Approximate values from a learned model for materials that may not exist (not simulated directly).

Formula & Symmetry & Functional & Result \\
\hline
Y4Au3I & P4/mmm & ML-r2SCAN & ε″ (interband, 2 eV) 7.9 \\
InCu6Ca12 & Im-3 & ML-r2SCAN & absolute value of the spin polarization at E_F 10.9 % \\
Sn3LaPt4Y2 & P-4m2 & ML-r2SCAN & worst-axis ρ_0λ 28.2 ×10⁻¹⁶ Ω m² \\
Al5Te9B(530) surface & Cmc21 & ML-r2SCAN & height of occupied surface states above the valence-band maximum (VBM) 0.334 eV \\